# Learned estimates of DFT results for known or invented materials

TiN(100) contact to Ca3GeO(001); ML-r2SCAN+rVV10 with HSE06 band edges (remark: this method failed a lab check); n-type barrier height 0.88 eV